{"formula": "Y6GaSi2", "sg": "Immm", "case": "(1 1 0) slab", "xc": "ML-RPBE", "adsorption energy of H by RPBE [eV]": -1.05}